## amorphous Hf0.9Tb0.1O1.95 on GaN
ML-r²SCAN with hybrid band edges results
remark: a learned potential made the glass; this method failed a lab check; 4f levels left out
electron barrier from GaN into Hf0.9Tb0.1O1.95: 1.8 eV

## NbSi4Te5IrI4 (space group P-1)
ML-r²SCAN+rVV10 results
bulk modulus: 22 GPa

## K2NaInAs2 (space group Ibam)
ML-r²SCAN+rVV10 results
formation energy: -0.6 eV per atom

## LaAuSb (space group P3m1), (12-32) surface
ML-r²SCAN+rVV10 results
work function φ: 3.7 eV

## single-layer BiOI on a Mg(0001) electrode
ML-r²SCAN+rVV10 results
unrelaxed work of adhesion: 0.3 J/m²

## ScHf4Ni15 (space group P4/mmm)
ML-DFT (r2SCAN) results
formation energy: -0.5 eV per atom

## glassy Si0.94Zn0.06O1.509N0.287
ML-r²SCAN+rVV10 results
remark: a learned potential made the glass
ρ: 2.5 g/cm³

## ordered Sn0.125Ge0.875Te (space group R3m), F at the Te position (FTe), in the growth that favours it most
ML-r²SCAN+rVV10 with HSE06 band edges results
remark: further charges may be stable
formation energy with the Fermi level at midgap: 1.6 eV

## RbYCdS3 (space group Cmcm)
ML-r²SCAN+rVV10, without spin-orbit coupling, over all directions results
conduction-band effective mass: 0.5 m_e

## a-SiO2/(Pa,In)Ox/a-HfO2 (Pa:In = 75:25 in the interlayer)
ML-DFT (r2SCAN) results
remark: a learned potential made the glass; this method failed a lab check; the HfO2 is largely crystalline
threshold voltage shift: -0.17 V

## Ba2YInTe5 (space group Cmc21), (100) surface plane, from the bulk band edges
ML-r²SCAN+rVV10 results
IP: 4.8 eV

## cubic KMgF3(110)/cubic PbSe(100)
ML-r²SCAN+rVV10 with HSE06 band edges results
hole barrier from KMgF3 into PbSe: -6.1 eV

## BiAlWO6 (space group Pna21), F at the O position (FO)
an ML model of the study of a defect (r²SCAN, against HSE06's band edges) results
remark: further charges may be stable
defect formation energy (DFE) with EF at the center of the band gap, under defect-favoring growth conditions: -0.4 eV

## SrCd3TeS2O (space group I-4)
ML-r²SCAN+rVV10 results
elastic shear modulus: 14 GPa

## TmAcO3 (space group Pnma)
ML-DFT (r2SCAN) results
bulk modulus: 149 GPa

## glassy 40Nb2O5-51.9SiO2-8.1La2O3 (mol%)
ML-r²SCAN+rVV10 results
remark: a learned potential made the glass
ρ: 3.9 g/cm³

## CsMg3ZnP3 (space group Imm2)
ML-DFT (r2SCAN) results
conduction-band effective mass: 0.4 m_e

## Y4Mn3O12 (space group P-3)
ML-hybrid DFT (HSE06) results
estimated band gap: 3.2 eV

## Sr3InP (space group C2/m)
ML-r²SCAN+rVV10 results
estimated band gap: 0.0 eV

## SmMoO4F (space group C2/m), neutral F vacancy, F-rich
ML-DFT (r2SCAN) results
E_f: 5.1 eV

## monolayer GeS on Rh(100)
ML-r²SCAN+rVV10 with HSE06 band edges results
remark: this method failed a lab check
n-type SBH: 0.8 eV

## amorphous Cu60Si40 oxide
ML-DFT (r2SCAN) results
remark: a learned potential made the glass
ε(0): 8

## In0.5625Al0.4375As/AlSb on In0.125Al0.875Sb(001)
ML-HSE06 + spin-orbit coupling results
remark: this method failed a lab check
electron barrier from In0.5625Al0.4375As into AlSb: 1.0 eV

## GaAs0.875P0.125/AlAs on GaP0.75Sb0.25(001)
ML-HSE06 + spin-orbit coupling results
remark: this method failed a lab check
electron barrier from GaAs0.875P0.125 into AlAs: -0.1 eV